Estimated by a model fitted to DFT

{"compound": "rutile GeO₂", "system": "pair made of Be at an interstitial site and a substitutional Mg impurity at the Ge site", "method": "estimated HSE06", "remark": "shallow levels aren't counted", "donor ionization energy (+/0) [eV]": 3.32}
{"compound": "hexagonal BN", "system": "pair made of a substitutional S impurity at the N site and a substitutional Hf impurity at the B site", "method": "surrogate HSE06", "binding energy of the complex for (Hf_{B}–S_{N})• from Hf_{B}× + S_{N}• (energy released on pairing) [eV]": 0.79}